Estimated by a model fitted to DFT

Formula & Method & Remark & Interfacial work of separation [J/m^2] \\
\hline
CsCl-type HoRh(110)/cubic CuCl(110) stack & ML-r2SCAN+rVV10 & this method failed a lab check: work of separation & 2 \\
Pm-3m CsAu(100) on Fm-3m NaBr(110) & ML-r2SCAN+rVV10 & - & 0.4 \\
I4/mcm Co2B(110) on I4/mmm La2BiO2(103) & ML-r2SCAN+rVV10 & - & 2.4 \\
hexagonal TaB₂(101̄1)/trigonal MgI₂(011̄1) stack & ML-r2SCAN+rVV10 & this method failed a lab check: work of separation & 0.5 \\
Pnma TiB(210) on I4/mcm TiSb2(101) & ML-r2SCAN+rVV10 & - & 2.6 \\
fcc Cu(100)/cubic Co₃O₄(100) stack & ML-r2SCAN+rVV10 & this method failed a lab check: work of separation & 2.5 \\
4H-CdBr₂(0001)/rhombohedral KLuS₂(0001) stack & ML-r2SCAN+rVV10 & - & 0.3 \\
cubic TiN(100)/orthorhombic Pb₂OClF(010) stack & ML-r2SCAN+rVV10 & this method failed a lab check: work of separation & 0.5 \\
rhombohedral MgAl₂Se₄(0001)/CrVO4-type InVO₄(010) stack & ML-r2SCAN+rVV10 & - & 0.3 \\
orthorhombic Nb₅B₆(010)/C11b TaNi₂(110) stack & ML-r2SCAN+rVV10 & - & 4.6 \\
cubic ZrB₁₂(100)/B2 YbIn(110) stack & ML-r2SCAN+rVV10 & - & 2.7 \\
hexagonal Ti₃Se₄(101̄0)/cubic CdS(110) stack & ML-r2SCAN+rVV10 & this method failed a lab check: work of separation & 0.9 \\